A fitted model's guesses for real and hypothetical materials (not first-principles results).

We ran ML-DFT-r2SCAN on intermetallic SrSc4Y5 (space group #123) and found that its predicted band gap is 0.00 eV.